* Ca4 Ir1 Rh2 (space group R$\bar{3}$m): ML-DFT (r2SCAN) reflectance (450 nm) 49.2 %
* Ga3 Pt4 Sr2 Th1 (space group P$\bar{4}$m2): ML-DFT (r2SCAN) reflectance (450 nm) 41.2 %
* Au7 Ge2 Y3 (space group Cmmm): ML-DFT (r2SCAN) reflectance (450 nm) 46.9 %
* V2Cr7 (space group P-62m): ML-DFT (r2SCAN) reflectance (450 nm) 56.3 %
* Cu20Bi3Sb6Au2 (space group I4mm): ML-r2SCAN+rVV10 reflectance (450 nm) 57.4 %
* Ag1 Ni9 W2 (space group P4/mmm): ML-DFT (r2SCAN) reflectance (450 nm) 64.7 %
* Al1 Au2 Tb5 (space group I4/mcm): ML-DFT (r2SCAN) reflectance (450 nm) 47.8 %
* Ba3 Ga4 Mg7 (space group R3m): ML-DFT (r2SCAN) reflectance (450 nm) 58.7 %